Surrogate-model predictions for known or invented materials (not simulated directly)

- Ag3 Nb1 S2 Te2 (Cmm2, no. 35): ML-r2SCAN and r2SCAN+rVV10 electronic part of the relative permittivity (εel) 6.12
- O6 Sb1 Sc1 Sr2 (Fm-3m, no. 225): ML-DFT-HSE06 electronic part of the relative permittivity (εel) 3.71
- N1 S1 Sb1 (P21/c, no. 14): ML-DFT-HSE06 electronic part of the relative permittivity (εel) 5.07
- SbAlN2 (Pmc21): ML-DFT-r2SCAN electronic part of the relative permittivity (εel) 6.92
- Ba1 Cr1 F5 (C2/c, no. 15): ML-r2SCAN+U and HSE06 electronic part of the relative permittivity (εel) 2.16
- Ba3 Cu3 O18 Ti4 (C2, no. 5): ML-r2SCAN and HSE06 electronic part of the relative permittivity (εel) 5.64
- In2 Mn1 O6 Zn1 (P21/c, no. 14): ML-HSE06, on the structure from r2SCAN+U high-frequency dielectric constant (HSE06) 5.33
- Hg1 S2 Zn1 (I-42d, no. 122): ML-DFT-r2SCAN electronic part of the relative permittivity (εel) 7.06
- SrPdF4 (Pnma): ML-DFT-HSE06 electronic part of the relative permittivity (εel) 2.60
- Bi2 Ca1 O4 (P21/c, no. 14): ML-DFT-r2SCAN r2SCAN-calculated ε_inf 4.74
- Cd2 K1 Te4 Tl1 (I-42m, no. 121): ML-DFT-r2SCAN r2SCAN-calculated ε_inf 8.1
- YN (yttrium(III) nitride) (P63mc, no. 186): ML-DFT-r2SCAN electronic part of the relative permittivity (εel) 5.75